Neural-network predictions (not first-principles results).

We ran ML-r2SCAN with HSE06 band edges on a Li-for-Sr substitution in strontium stannate in Pnma, #62 (remark: further charges may be stable) and found that its (0/1-) level's depth below the conduction band minimum is 2.78 eV.
When SrAsS3 in P21/c, #14 is calculated with ML-r2SCAN+rVV10, the spacing of the two lowest CBs is 0.00 eV.
When Ni2CdIn in Fm-3m, #225 is calculated with ML-r²SCAN, the vm is 2.18 km s⁻¹.
We ran ML-r²SCAN on Rb2BaCr2O8 in R-3m, #166 and found that its r²SCAN energy gap without spin-orbit interaction is 3.33 eV.
We ran ML-r²SCAN on VFeRhMn in F-43m, #216 and found that its d(log moment)/d(log volume) is 1.12.
When Sr4InMoO8 in P2/m, #10 is calculated with ML-r2SCAN+U shifted to the HSE06 gap, the n(589 nm) is 2.14.
When Zn5Pd6Au in Immm, #71 is calculated with ML-r²SCAN, the cell volume per atom is 14.3 Å3/atom.
We ran ML-r²SCAN on La2Ce2Sc10Zn2Pd9 in P-1 and found that its reflectance (λ = 633 nm) is 56.8 %.